A fitted model's guesses for possibly hypothetical materials (not calculations):

| formula | theory | remark | threshold voltage shift [V] |
|---|---|---|---|
| a-SiO2/a-HfO2 interface with Sc–W oxide interlayer (cation ratio 75:25) | ML-r²SCAN | a learned potential made the glass; this method failed a lab check; the HfO2 is largely crystalline | -0.123 |
| a-SiO2/a-HfO2 interface with Bi–Sr oxide interlayer (cation ratio 50:50) | ML-r²SCAN | a learned potential made the glass; this method failed a lab check; the HfO2 is largely crystalline | -1.039 |